Estimates, from a fitted model

Columns: ML-estimated average volume per atom [Å³]; ML-estimated thermal conductivity κ [W/(m K)]; ML-estimated formation enthalpy [eV/atom]; ML-estimated shear modulus G [GPa]; ML-estimated Debye temperature Θ_D [kelvins]
intermetallic CaY₆Cu₄Sn₇ = 23.4, 12.0, -0.67, 43.2, 299
DyTiAgO₄ (dysprosium titanium silver oxide) = 12.86, 1.45, -2.85, 46.1, 349
intermetallic ErCu₄Ni = 14.03, 49.8, -0.24, 49.1, 316